Surrogate-model predictions

When hexagonal AuSn (10-10) deposited on tetragonal Nb4N5 (100) is calculated with ML-r2SCAN+rVV10, the ideal work of separation is 1.4 J/m^2. We ran ML-r2SCAN+rVV10 on orthorhombic AlGaN2 (010) [wurtzite (10-10)] deposited on tetragonal MgH2 (110) and found that its ideal work of separation is 1.6 J/m^2. We ran ML-r2SCAN+rVV10 on rhombohedral Pt3Te4 (0001) deposited on hexagonal Tl (10-11) and found that its ideal work of separation is 0.7 J/m^2. We ran ML-r2SCAN+rVV10 on SnSe (010) (Cmcm) deposited on tetragonal ZnSb2O6 (100) and found that its ideal work of separation is 0.7 J/m^2.